Surrogate-model predictions

| Formula | Functional | Remark | Ideal work of separation [J m⁻²] |
|---|---|---|---|
| PdAs2(100) (Pa-3)/Ta2B(001) (I4/mcm) interface | ML-predicted r2SCAN+rVV10 | - | 3.79 |
| CdZnTe2(100) (P-4m2) [zincblende (110)]/RbSmO2(10-14) (R-3m) interface | ML-predicted r2SCAN+rVV10 | - | 0.46 |
| CuSe2(101) (Pnnm)/HfSiO4(110) (I41/amd) interface | ML-predicted r2SCAN+rVV10 | this method failed a lab check: work of separation | 0.28 |
| CuAu3(110) (Pm-3m)/LaScO3(100) (Pnma) interface | ML-predicted r2SCAN+rVV10 | this method failed a lab check: work of separation | 1.47 |
| Cu(111) (Fm-3m)/ScPd3(110) (Pm-3m) interface | ML-predicted r2SCAN+rVV10 | - | 3.27 |
| Dy(10-10) (P63/mmc)/YB12(110) (Fm-3m) interface | ML-predicted r2SCAN+rVV10 | - | 4.47 |
| CuAl2(110) (I4/mcm)/GeO2(01-11) (P3121) interface | ML-predicted r2SCAN+rVV10 | this method failed a lab check: work of separation | 2.71 |
| I4/mcm Co2B(110) on Cmcm ScSi(010) | ML-predicted r2SCAN+rVV10 | - | 3.99 |